Approximate values from a learned model for known or invented materials (not first-principles results)

Compound & Space group & Functional & Surface energy γ [J/m²] \\
\hline
Lu7Sc7Ta2Al15Te42O6(2 0 -1) slab & Cc, no. 9 & ML-r2SCAN & 0.4 \\